Machine-learning estimates, not calculations

## β-Ga2O3, C atom at an interstitial site beside Be at a Ga site
ML-estimated HSE06 results
remark: shallow levels aren't counted
+1/0 charge-state transition energy above the VBM: 3.16 eV

## wurtzite AlN, Na on the Al sublattice immediately neighbouring O occupying one N site
surrogate HSE06 results
remark: shallow levels aren't counted
transition level above valence band (0/-1): 1.19 eV